Surrogate-model predictions for materials that may not exist.

- Ca<sub>2</sub>MgCd<sub>2</sub>NiF<sub>12</sub> [No. 19]: ML-r2SCAN meta-GGA G 30.7 GPa
- Ce<sub>2</sub>CaO<sub>2</sub>S<sub>2</sub> [No. 137]: ML-r2SCAN meta-GGA predicted bandgap 0.18 eV
- amorphous Fe–Zr–B (72 at.% Fe, 9 at.% Zr and 19 at.% B): ML-r2SCAN meta-GGA (remark: a learned potential made the glass) density 7.25 g/cm³
- rhombohedral Bi<sub>4</sub>Se<sub>3</sub>(0001)/orthorhombic SiS<sub>2</sub>(010) interface: ML-r2SCAN+rVV10 (remark: this method failed a lab check) work of separation W<sub>sep</sub> 0.18 J m-2